Learned estimates of DFT results for possibly hypothetical materials.

TlNiSeF (P4/nmm)
functional: ML-r2SCAN and HSE06
static εr: 24.1

yttrium phosphate (I4_1/amd), lanthanum incorporated on the oxygen sublattice
functional: ML-HSE06
remark: further charges may be stable
trap level Et − Ev (0/+): 4.53 eV

film of a-Nb0.9Hf0.1O2.45 on In2AsP
functional: ML-r2SCAN with hybrid band edges
remark: a learned potential made the glass; this method failed a lab check
electron tunneling barrier: 1.65 eV

Ba5N6 (C2/m)
functional: ML-r2SCAN
G: 20.4 GPa

amorphous S0.64Zr0.36
functional: ML-r2SCAN+rVV10
remark: a learned potential made the glass
density ρ: 4.39 g/cm^3

amorphous S0.73As0.27
functional: ML-HSE06
remark: a learned potential made the glass
predicted bandgap without tail states: 2.82 eV

Ta4GaSi (P4/mcc)
functional: ML-r2SCAN
bulk elastic modulus: 215 GPa

K4CdV5O15Cl (P4)
functional: ML-r2SCAN
static εr: 11.5